Estimated by a model fitted to DFT

estimated r²SCAN+rVV10 predicts that hexagonal AlN(11-20) covered by rhombohedral Sr2NI(10-14) has an interface separation energy of 1.03 J m-2.
estimated r²SCAN+rVV10 gives cubic NaCl(100) covered by tetragonal Y2BiO2(001) (remark: this method failed a lab check: work of separation) an interface separation energy of 0.63 J m-2.
estimated r²SCAN+rVV10 predicts that Ta(110) on C-ended Ti3AlC(001) (antiperovskite structure) (remark: this method has passed no lab check, and failed one on pairs that react) has a work of interfacial separation per unit area of 4.2 J m-2.
estimated r²SCAN+rVV10 gives the Mo(110)/ZnAl2O4(001) (spinel structure) interface (remark: this method failed a lab check: a work of adhesion's change between two substrates) a work of interfacial separation per unit area of 1.72 J m-2.
estimated r²SCAN+rVV10 gives trigonal SrMg2Sb2(10-11) covered by trirutile MgTa2O6(100) an interface separation energy of 0.64 J m-2.
estimated r²SCAN+rVV10 gives I4/mmm Ba2PbO4(112) on P63mc AlN(10-10) an interface separation energy of 2.05 J m-2.
estimated r²SCAN+rVV10 gives orthorhombic Sr3GeO(100) covered by tetragonal TaO2(100) (remark: this method failed a lab check: work of separation) an interface separation energy of 1.16 J m-2.
estimated r²SCAN+rVV10 predicts that the Pb(001)/GaN(10−10) (wurtzite structure) interface (remark: this method failed its lab check) has a work of interfacial separation per unit area of 0.91 J m-2.
estimated r²SCAN+rVV10 predicts that cubic HfW2(100) covered by D03 LaMg3(100) has an interface separation energy of 3.36 J m-2.
estimated r²SCAN+rVV10 gives monoclinic MnPS3(001) covered by MoSi2-type OsAl2(001) an interface separation energy of 0.95 J m-2.
estimated r²SCAN+rVV10 gives Pm-3m PdCu3(100) on Pnma IrSi(101) an interface separation energy of 3.41 J m-2.
estimated r²SCAN+rVV10 predicts that 413 MAX phase AlTi4N3(0001) covered by cubic Ca(100) has an interface separation energy of 2.15 J m-2.